Estimates from a network trained on simulations (not first-principles results)

When amorphous As26Ge6Te56S12 is calculated with ML-r2SCAN+rVV10 (remark: a learned potential made the glass), the E-modulus is 19.0 GPa.
When amorphous Zr47Hf37Si16 oxide is calculated with ML-r2SCAN+rVV10 (remark: a learned potential made the glass), the E-modulus is 128 GPa.
We ran ML-r2SCAN+rVV10 on amorphous 63HfO2-37SrO (mol%) (remark: a learned potential made the glass) and found that its E-modulus is 98 GPa.
We ran ML-r2SCAN+rVV10 on amorphous 57.4Ta2O5-18.5Nb2O5-9.3Ga2O3-14.8ZrO2 (mol%) (remark: a learned potential made the glass) and found that its E-modulus is 87 GPa.
When amorphous Zr72N15Si13 (density 2.170 g/cm³) is calculated with ML-r2SCAN+rVV10 (remark: a learned potential made the glass), the E-modulus is 119 GPa.
When amorphous 55.1HfO2-23.2La2O3-21.7Al2O3 (mol%) is calculated with ML-r2SCAN+rVV10 (remark: a learned potential made the glass), the E-modulus is 114 GPa.
We ran ML-r2SCAN+rVV10 on amorphous 66ZnO-32.5HfO2-1.5In2O3 (mol%) (remark: a learned potential made the glass) and found that its E-modulus is 107 GPa.
We ran ML-r2SCAN+rVV10 on amorphous Ge17Sn20Te63 (remark: a learned potential made the glass) and found that its E-modulus is 24.1 GPa.
When amorphous Ge36Ga20Te44 is calculated with ML-r2SCAN+rVV10 (remark: a learned potential made the glass), the E-modulus is 38.0 GPa.
We ran ML-r2SCAN+rVV10 on amorphous Si0.65Al0.35O0.513N0.874 (remark: a learned potential made the glass) and found that its E-modulus is 198 GPa.
We ran ML-r2SCAN+rVV10 on amorphous P5Se73S22 (remark: a learned potential made the glass) and found that its E-modulus is 11.0 GPa.
We ran ML-r2SCAN+rVV10 on amorphous 75.8SiO2-14.9Y2O3-9.3Al2O3 (mol%) (remark: a learned potential made the glass) and found that its E-modulus is 83 GPa.
We ran ML-r2SCAN+rVV10 on amorphous 39.1Al2O3-30.4Y2O3-26.1SiO2-4.3B2O3 (mol%) (remark: a learned potential made the glass) and found that its E-modulus is 111 GPa.
When amorphous Ge21Ta62Se17 is calculated with ML-r2SCAN+rVV10 (remark: a learned potential made the glass), the E-modulus is 123 GPa.
We ran ML-r2SCAN+rVV10 on amorphous Te27Ge18Se55 (remark: a learned potential made the glass) and found that its E-modulus is 15.2 GPa.
We ran ML-DFT (r2SCAN) on amorphous Al85Na15 (remark: a learned potential made the glass; the modulus is about 15% above a fully relaxed glass's) and found that its E-modulus is 61 GPa.
We ran ML-r2SCAN+rVV10 on amorphous Ga44Si11Se45 (remark: a learned potential made the glass) and found that its E-modulus is 52.0 GPa.
When amorphous W70Zr30 is calculated with ML-DFT (r2SCAN) (remark: a learned potential made the glass; the modulus is about 15% above a fully relaxed glass's), the E-modulus is 144 GPa.
We ran ML-r2SCAN+rVV10 on amorphous Ti0.7Ca0.3O0.68N0.68 (remark: a learned potential made the glass) and found that its E-modulus is 124 GPa.
When amorphous Hf69Zr24Mg7 oxynitride with 14% N is calculated with ML-r2SCAN+rVV10 (remark: a learned potential made the glass), the E-modulus is 151 GPa.
We ran ML-r2SCAN+rVV10 on amorphous Si64C25H11 (density 2.190 g/cm³) (remark: a learned potential made the glass) and found that its E-modulus is 116 GPa.
When amorphous Sb33Ge14S53 is calculated with ML-r2SCAN+rVV10 (remark: a learned potential made the glass), the E-modulus is 21.7 GPa.
When amorphous Ga20Zr8Se72 is calculated with ML-r2SCAN+rVV10 (remark: a learned potential made the glass), the E-modulus is 23.9 GPa.
When amorphous As13Si11Sb4Se72 is calculated with ML-r2SCAN+rVV10 (remark: a learned potential made the glass), the E-modulus is 13.2 GPa.